# Learned estimates of DFT results

With ML-r²SCAN+rVV10 with HSE06 band edges, we obtain for a ZnSe<sub>2</sub>(100)/WSe<sub>2</sub>(0001) stack a valence band step from the substrate to the film of -0.28 eV.
Calculations on a LiI(110)/ZnCN<sub>2</sub>(110) stack with ML-r²SCAN+rVV10 with HSE06 band edges yield a valence band step from the substrate to the film of 0.91 eV.
With ML-r²SCAN+rVV10 with HSE06 band edges, we obtain for a Sr<sub>2</sub>SnS<sub>4</sub>(100)/CuGaS<sub>2</sub>(101) stack a valence band step from the substrate to the film of -1.29 eV.
With ML-r²SCAN+rVV10 with HSE06 band edges, we obtain for a SmSI(0001)/monoclinic BiVO<sub>4</sub>(110) stack, lattice match 3 (remark: 4f levels left out) a valence band step from the substrate to the film of -0.01 eV.
With ML-r²SCAN+rVV10 with HSE06 band edges, we obtain for Ia-3 Lu2O3(110) on Ibam SiS2(010) a valence band step from the substrate to the film of 1.05 eV.
With ML-r²SCAN+rVV10 with HSE06 band edges, we obtain for a TmN(100)/cubic CdS(100) stack (remark: 4f levels left out) a valence band step from the substrate to the film of 1.24 eV.
With ML-r²SCAN+rVV10 with HSE06 band edges, we obtain for I-42d AgGaS2(101) on Fd-3m Si(110) a valence band step from the substrate to the film of -0.94 eV.
Calculations on Fm-3m NaI(100) on F-43m ZnTe(110) with ML-r²SCAN+rVV10 with HSE06 band edges yield a valence band step from the substrate to the film of -1.32 eV.
With ML-r²SCAN+rVV10 with HSE06 band edges, we obtain for a BaHBr(101)/MgSiN<sub>2</sub>(010) stack, lattice match 2 a valence band step from the substrate to the film of -0.11 eV.
Calculations on a Gd<sub>2</sub>Sn<sub>2</sub>O<sub>7</sub>(110)/ferroelectric orthorhombic HfO<sub>2</sub>(100) stack with ML-r²SCAN+rVV10 with HSE06 band edges (remark: 4f levels left out) yield a valence band step from the substrate to the film of 0.08 eV.
With ML-r²SCAN+rVV10 with HSE06 band edges, we obtain for a ScAl<sub>3</sub>C<sub>3</sub>(0001)/Tb<sub>2</sub>O<sub>2</sub>Te(101) stack, lattice match 2 (remark: 4f levels left out) a valence band step from the substrate to the film of 1.33 eV.
Calculations on a SrMg<sub>2</sub>Bi<sub>2</sub>(10-11)/AlInP<sub>2</sub>(112) [zincblende (110)] stack with ML-r²SCAN+rVV10 with HSE06 band edges yield a valence band step from the substrate to the film of 1.36 eV.